Properties predicted by machine learning for known or invented materials

[ML-hybrid DFT (HSE06)] Zn2S3 (space group C2/c, monoclinic): predicted band-gap energy = 2.64 eV
[ML-DFT (r2SCAN)] Sc2PdLi (space group Fm-3m, cubic), (331) slab: electron work function = 3.21 eV
[ML-DFT (r2SCAN)] Zr2MoZn (space group P4/mmm, tetragonal): shear modulus G = 37.3 GPa
[ML-hybrid DFT (HSE06)] ordered MgSe0.75S0.25 (space group Pmm2, orthorhombic): predicted band-gap energy = 3.62 eV
[ML-r²SCAN+U] Ag3ScF6 (space group R-3c, rhombohedral) (remark: without LO-TO splitting): maximum zone-center phonon frequency (no LO-TO splitting) = 529 1/cm
[ML-DFT (r2SCAN)] La3S4 on SiGe(001): interfacial energy σ = 0.81 J/m2
[ML-r²SCAN+rVV10 with HSE06 band edges] ML antimonene/NiSi2 (111) (remark: this method failed a lab check): n-type Schottky barrier = 0.89 eV
[ML-r²SCAN+rVV10] Pb (111) on top of N-ended MoN (11−20) (δ-MoN structure) (remark: this method failed a lab check): work of interfacial separation per unit area = 0.64 J/m2
[ML-HSE06+SOC] In0.6875Al0.3125As/In0.625Al0.1875Ga0.1875As0.5Sb0.5 on InP(001) (remark: this method failed a lab check): valence band lineup (In0.6875Al0.3125As measured from In0.625Al0.1875Ga0.1875As0.5Sb0.5) = -0.64 eV
[ML-r²SCAN+rVV10] hexagonal Ta2GaC (0001)/orthorhombic PtGe (001) junction (remark: this method failed a lab check): interface separation energy = 3.78 J/m2
[ML-r²SCAN+rVV10 with HSE06 band edges] AlGa2As3 (space group Cc, monoclinic), Al vacancy, growth conditions most conducive to defect formation (remark: further charges may be stable): defect formation energy at mid-gap = 2.57 eV
[ML-HSE06+SOC] junction between InAs and CdSSe (43.75% Se) (substrate: Al0.5625Ga0.4375P(001)) (remark: this method failed a lab check): conduction band lineup (CdS0.5625Se0.4375 measured from InAs) = 0.06 eV
[ML-r²SCAN+rVV10] K3NbN2O8 (space group Cc): mh = 11.0 m₀
[ML-DFT (r2SCAN)] Ba3ThSbRu3O13 (space group C2/c): me* = 9.1 m₀
[ML-HSE06+SOC] GaSb/In0.0625Al0.9375As on GaP(001) (remark: this method failed a lab check): conduction band lineup (In0.0625Al0.9375As measured from GaSb) = -0.05 eV
[ML-r²SCAN with HSE06 band edges] film of AuCu on AlGaN2 (000-1) (remark: this method failed a lab check): n-type Schottky barrier = 3.12 eV
[ML-DFT (r2SCAN)] ordered Zn0.5Hg0.5Te0.75S0.25 (space group I-42d, tetragonal): mean κ_lat at 300 K with no phonon–isotope scattering (r2SCAN phonon BTE) = 0.79 W m-1 K-1
[ML-r²SCAN+U and HSE06] CrTa2O5N (space group Pmn21): high-frequency dielectric constant = 5.67
[ML-DFT (r2SCAN)] Li2Ni3FeSc2O8 (space group C2, monoclinic), (100) slab: E_vac − E_VBM = 2.97 eV
[ML-r²SCAN+rVV10] ML α-In2Se3 (tetrahedral In down)/Ti2CCl2: work per unit area to rigidly separate the interface = 0.22 J/m2
[ML-DD-r²SCANH with spin-orbit coupling] Mg8AlTl3Ag4Se16 (space group P21): predicted band-gap energy = 1.92 eV
[ML-r²SCAN+rVV10 with HSE06 band edges] monolayer ZrNCl on VTe2 (remark: this method failed a lab check): n-type Schottky barrier = 0.28 eV
[ML-DFT (r2SCAN)] Mn2Fe5Al (space group I4/mmm, tetragonal), (103) slab: E_surf = 2.26 J/m2
[ML-r²SCAN with hybrid band edges] amorphous Sc0.8Sn0.2O1.6 on SiGe (remark: a learned potential made the glass; this method failed a lab check): conduction-band offset ΔEc (Sc0.8Sn0.2O1.6 relative to SiGe) = 1.42 eV